(112)-oriented HfNiPdZn surface [I-4m2] by ML-RPBE -> energy of adsorption of CO (GGA-RPBE) -1.3 eV
(010)-oriented Hf5Ta3N12 surface [Pm] by ML-r²SCAN -> adsorption energy E_ads of S at the r2SCAN level -1.2 eV
(100)-oriented Ta2Co5Y13 surface [Cm] by an ML model of the study of adsorption in HSE06 (starting from r2SCAN's structures) -> hybrid-DFT (HSE06) adsorption energy for *H -1.1 eV
(110)-oriented BAs surface [F-43m] by an ML model of the study of adsorption in HSE06+D4 (starting from r2SCAN's structures) -> ΔE_ads(CH3) at the HSE06-D4 level 0.3 eV
(110)-oriented TiCoZn surface [F-43m] by ML-RPBE -> energy of hydrogen adsorption with the revised Perdew–Burke–Ernzerhof (RPBE) functional -0.7 eV
(010)-oriented LaLuCoMo surface [Cmmm] by an ML model of the study of adsorption in HSE06 (starting from r2SCAN's structures) -> hybrid-DFT (HSE06) adsorption energy for *H -0.8 eV
(100)-oriented Zr8C4O surface [P-4m2] by an ML model of the study of adsorption in HSE06+D4 (starting from r2SCAN's structures) -> HSE06-D4 Ead of H -1.2 eV
(10-11)-oriented Eu3MnO6 surface [R-3] by an ML model of the study of adsorption in HSE06 (starting from r2SCAN's structures) -> adsorption energy E_ads of CO calculated with the HSE06 hybrid functional -0.8 eV
(010)-oriented Ba2WPd3 surface [Cmce] by ML-RPBE -> energy of nitrogen adsorption with the revised Perdew–Burke–Ernzerhof (RPBE) functional 0.1 eV
Li4NiAl3Te8 [R-3m], (10-14) surface by an ML model of the study of adsorption in HSE06 (starting from r2SCAN's structures) -> hybrid-DFT (HSE06) adsorption energy for *S 0.0 eV
(21-30)-oriented SiC surface [P3m1] by ML-RPBE -> energy of nitrogen adsorption with the revised Perdew–Burke–Ernzerhof (RPBE) functional 0.2 eV
(10-10)-oriented KPd3Tl2 surface [P6/mmm] by ML-RPBE -> energy of hydrogen adsorption with the revised Perdew–Burke–Ernzerhof (RPBE) functional -0.3 eV